Surrogate-model predictions

Q: What does ML-estimated r2SCAN give for Ti_int with charge +2 in tetragonal ZrO2?
A: The migration enthalpy is 2.24 eV.

Task: estimate the estimated r2SCAN result for the Ti interstitial, q = 0 in zinc-blende ZnS.
Answer: migration barrier 1.2 eV

Task: estimate the estimated HSE06 result for Ru_C + V_C complex in the +1 charge state in 3C-SiC.
Answer: migration enthalpy 5.91 eV